{"compound": "In0.3125Ga0.6875As0.3125Sb0.6875/InAlAs (87.5% In) interface, coherently strained to (001)-oriented GaAs", "method": "ML-HSE06+SOC", "remark": "this method failed a lab check", "hole barrier from the first layer into the second [eV]": 0.76}
{"compound": "PrB2O4Br (010)", "space_group": "Aea2, no. 41", "method": "ML-r2SCAN+rVV10", "remark": "4f levels left out", "ionization energy [eV]": 7.29}
{"compound": "amorphous Ge31Si5S64", "method": "an ML model of a learned potential", "density [g/cm³]": 2.57}
{"compound": "Cu(111)/zircon-structured ScPO4(100) interface", "method": "ML-r2SCAN+rVV10 with HSE06 band edges", "electron barrier [eV]": 2.10}
{"compound": "InGaO3", "space_group": "P6_3/mmc, no. 194", "system": "tin incorporated on the gallium sublattice", "method": "ML-HSE06", "remark": "further charges may be stable", "transition level above valence band (+1/0) [eV]": 3.27}
{"compound": "RaSi6N8", "space_group": "Pmn21", "method": "ML-r2SCAN", "shear modulus [GPa]": 122}
{"compound": "ZrTi3Fe4 (210)", "space_group": "P4/mmm, no. 123", "method": "ML-r2SCAN", "work function [eV]": 3.70}
{"compound": "ZnGaOP", "space_group": "Pca2_1, no. 29", "system": "phosphorus on the oxygen site", "method": "ML-r2SCAN with HSE06 band edges", "remark": "further charges may be stable", "transition level above valence band (0/-1) [eV]": 0.52}
{"compound": "Co2Br3Cl", "space_group": "C2/m, no. 12", "method": "ML-r2SCAN+U+rVV10", "hole mass [m_e]": 2.27}
{"compound": "La2Rh2O7", "space_group": "Fd-3m", "method": "ML-HSE06", "predicted band gap [eV]": 0.03}
{"compound": "Li2Ga2SnGeO8", "space_group": "P2_12_12_1, no. 19", "system": "interstitial hydrogen", "method": "an ML model of the study of a defect (r2SCAN, against HSE06's band edges, with one trapped carrier's self-interaction removed)", "remark": "further charges may be stable", "defect's formation energy in mid-gap, under the growth that favours it [eV]": -0.06}
{"compound": "In0.6875Ga0.3125As0.8125Sb0.1875/ZnTe interface, coherently strained to (110)-oriented InP", "method": "ML-HSE06+SOC", "remark": "this method failed a lab check", "hole barrier from the first layer into the second [eV]": 0.27}
{"compound": "Hf2Zr2Os2PdPtSb4", "space_group": "Pmm2, no. 25", "method": "ML-HSEsol", "remark": "without LO-TO splitting", "highest zone-center phonon [cm⁻¹]": 238}
{"compound": "amorphous germanium-antimony-tellurium-sulfur (25 at.% Ge, 12 at.% Sb, 57 at.% Te and 6 at.% S)", "method": "ML-r2SCAN+D3", "remark": "a learned potential made the glass", "formation energy [eV/atom]": 0.01}
{"compound": "GeB3", "space_group": "Imma", "system": "(011) surface, from the bulk band edges", "method": "ML-r2SCAN", "ionization energy [eV]": 6.23}
{"compound": "SrInGaAs2", "space_group": "P63mc", "system": "temperature: 300", "method": "ML-r2SCAN", "mean lattice thermal conductivity with one isotope of each element at 300 K by the Boltzmann equation in r2SCAN [W/(m K)]": 5.2}
{"compound": "1L-arsenene/ZrTe2 interface", "method": "ML-r2SCAN+rVV10", "unrelaxed work of separation [J/m²]": 0.24}
{"compound": "MgSn8P2Se4S2", "space_group": "R3, no. 146", "method": "ML-r2SCAN+rVV10", "shear modulus [GPa]": 19.5}
{"compound": "TaTm2/InAlP2(110) stack", "method": "ML-r2SCAN", "interface energy [J/m²]": -1.76}
{"compound": "1L-α-In2Se3 (tetrahedral In down)/In(001) interface", "method": "ML-r2SCAN+rVV10", "unrelaxed work of separation [J/m²]": 0.29}
{"compound": "1L-SnSe/TiSe2 interface", "method": "ML-r2SCAN+rVV10 with HSE06 band edges", "remark": "this method failed a lab check", "electron barrier [eV]": 1.54}
{"compound": "Sr3Pd5", "space_group": "Cmcm, no. 63", "method": "ML-r2SCAN", "plasma frequency [eV]": 2.61}
{"compound": "TiSi/GaSb(001) stack", "method": "ML-r2SCAN", "interface energy [J/m²]": 1.15}
{"compound": "amorphous gallium-arsenic-selenium (8 at.% Ga, 51 at.% As and 41 at.% Se)", "method": "ML-r2SCAN+rVV10", "remark": "a learned potential made the glass", "formation energy [eV/atom]": -0.09}
{"compound": "ZrMnO4", "space_group": "C2/m", "method": "ML-r2SCAN", "electron effective mass [electron masses]": 2.11}
{"compound": "RbInGe2O6", "space_group": "C2/c, no. 15", "method": "ML-r2SCAN", "shear modulus [GPa]": 46.9}
{"compound": "CsNa2NpO5", "space_group": "P2_1/c, no. 14", "method": "ML-r2SCAN and HSE06", "electronic permittivity": 3.22}
{"compound": "1L-GaS/Ta2Se interface", "method": "ML-r2SCAN+rVV10 with HSE06 band edges", "remark": "this method failed a lab check", "electron barrier [eV]": 0.37}
{"compound": "Cd3ZnS4", "space_group": "P-43m", "system": "Sm on Zn's site", "method": "ML-HSE06", "remark": "further charges may be stable; 4f levels left out", "transition level above valence band (+1/0) [eV]": 2.35}
{"compound": "CuAgZn6", "space_group": "P4/mmm, no. 123", "method": "ML-r2SCAN", "formation energy [eV per atom]": -0.02}
{"compound": "AlSb", "space_group": "P63/mmc", "system": "(10-10) surface", "method": "ML-RPBE", "adsorption energy of N by RPBE [eV]": 0.01}
{"compound": "P63mc InN(11-20) on Fm-3m HfO2(110)", "method": "ML-r2SCAN+rVV10 with HSE06 band edges", "valence offset (film less substrate) [eV]": 1.44}